Compound	Space group	Theory	E_form (SOC) [eV atom⁻¹]
Ag1 O1 Sb1 Th1	P-42m	ML-r2SCAN	-1.96